| formula | symmetry | system | theory | defect formation energy E_form of a closely spaced antisite pair [eV] |
|---|---|---|---|---|
| Ni₃C | Im-3m | single C ↔ Ni site swap, charge: 0 | ML-r2SCAN meta-GGA | 4.28 |
| CoAl6 | Cmcm | Al and Co on each other's sites, charge: 0 | ML-r2SCAN meta-GGA | 1.66 |
| Mg₂Cu₅GaB₂ | P4/mbm | single Ga ↔ Mg site swap, charge: 0 | ML-r2SCAN meta-GGA | 0.82 |
| Ag₃Al | Pm-3n | single Al ↔ Ag site swap, charge: 0 | ML-r2SCAN meta-GGA | 0.47 |
| NbN₂ | P6/mmm | single N ↔ Nb site swap, charge: 0 | ML-r2SCAN meta-GGA | 7.79 |
| KCu2S3 | P21/c | S and Cu on each other's sites, charge: 0 | ML-r2SCAN+rVV10 | 1.94 |
| AgNb₃O₈ | C2/c | single Ag ↔ Nb site swap, charge: 0 | ML-r2SCAN meta-GGA | 2.56 |
| ZnHg2Be2Se5 | I-4m2 | Be and Zn on each other's sites, charge: 0 | ML-r2SCAN+rVV10 | -0.12 |